Estimates, from a fitted model

# ML-estimated fundamental gap [electron volts]; ML-estimated highest phonon frequency [cm⁻¹]; ML-estimated formation enthalpy [eV/atom]
Cs6CdS4 2.99 239 -1.25
AlBiWO6 (P312) 3.35 894 -2.29
GdInS3 (Pnma) 1.67 333 -1.52
SnS1.8Te0.2 1.63 342 -0.49
Ba0.2Cd0.91Se 1.82 207 -0.97
NaZn3AlS5 3.76 473 -1.20
EuAs4S7 1.54 394 -0.57
Cd2O 0.84 344 -0.73
Si0.9Ge0.1C 2.86 899 -0.33
BaNi(GeO3)2 3.60 897 -2.15
BiOCl0.35Br0.65 2.82 509 -1.28
InSb1.9Bi0.1Se4Br 1.34 222 -0.43
Cu2Cd0.3Zn0.7GeSe4 (Pmn21) 1.39 278 -0.43
CsGa0.02In0.98Sn2Se6 1.90 264 -0.69
Na0.51K0.49InSe2 (Cc) 2.51 237 -0.99
Hf0.4Zr2.6N4 1.66 718 -1.79